Estimated by a model fitted to DFT

{"compound": "bixbyite In2O3", "space_group": "Ia-3", "system": "S on O's site next to S on O's site", "method": "estimated HSE06", "binding energy with pair and constituents neutral [eV]": 0.21}
{"compound": "monoclinic HfO2", "space_group": "P21/c", "system": "nearest-neighbour pair of an interstitial Ni atom and the Hf vacancy", "method": "ML-HSE06", "charge-neutral pair binding energy [eV]": 5.69}